Estimates, from a fitted model

For each compound: ML-estimated elastic constant c12 [GPa]; ML-estimated formation enthalpy per atom [eV/atom]; ML-estimated shear modulus [GPa]; ML-estimated melting point [kelvin]; ML-estimated thermal conductivity k [W/(m K)]
OsF4 | 34.5, -1.68, 17.0, 590, 3.14
HoNi2B2N (I4/mmm) | 155, -0.78, 88, 1931, 22.7
NaFSb | 19.4, -1.70, 13.3, 754, 2.81
BaF1.92Br0.08 | 39.4, -4.15, 25.0, 1541, 3.69
hafnium(II) oxide | 146, -2.80, 132, 2887, 12.6
Al0.8958Fe0.0471O | 123, -2.92, 88, 1871, 7.6
Rb5BaSrP5O17 | 25.2, -2.78, 20.4, 1257, 1.00
W3Ga7 | 115, -0.04, 78, 1453, 8.8